# Output of a DFT surrogate for known or invented materials (not simulated directly)

amorphous Hf53Zr34La13 oxynitride with 41% N by ML-r2SCAN+rVV10 (remark: a learned potential made the glass) → Young's modulus (Y) 140 GPa
non-crystalline Se39In30Ge17Te14 by ML-r2SCAN+rVV10 (remark: a learned potential made the glass) → Young's modulus (Y) 31.8 GPa
non-crystalline Te39Sb35Si13In13 by ML-r2SCAN+rVV10 (remark: a learned potential made the glass) → Young's modulus (Y) 26.5 GPa
non-crystalline S53Ge25As22 by ML-r2SCAN+rVV10 (remark: a learned potential made the glass) → Young's modulus (Y) 20.8 GPa
non-crystalline GeO2-SiO2-ZrO2 (27 mol% SiO2 and 9 mol% ZrO2, balance GeO2) by ML-r2SCAN+rVV10 (remark: a learned potential made the glass) → Young's modulus (Y) 51.7 GPa
non-crystalline Ta0.51Si0.49O1.9N0.24 by ML-r2SCAN+rVV10 (remark: a learned potential made the glass) → Young's modulus (Y) 86 GPa
non-crystalline Se78Te10La6Ge6 by ML-r2SCAN+rVV10 (remark: a learned potential made the glass) → Young's modulus (Y) 15.5 GPa
amorphous Ta46Co36Hf18 oxide by ML-r2SCAN+rVV10 (remark: a learned potential made the glass) → Young's modulus (Y) 103 GPa
non-crystalline HfO2-MgO-Al2O3 (molar ratio 59.2:38.8:2) by ML-r2SCAN+rVV10 (remark: a learned potential made the glass) → Young's modulus (Y) 144 GPa
non-crystalline Si51N26Y23 (2.785 g/cc) by ML-r2SCAN+rVV10 (remark: a learned potential made the glass) → Young's modulus (Y) 142 GPa
non-crystalline ZnO-Ta2O5 (molar ratio 95.3:4.7) by ML-r2SCAN+rVV10 (remark: a learned potential made the glass) → Young's modulus (Y) 90 GPa
amorphous Co28N72 by ML-r²SCAN (remark: a learned potential made the glass; the modulus is about 15% above a fully relaxed glass's) → Young's modulus (Y) 77 GPa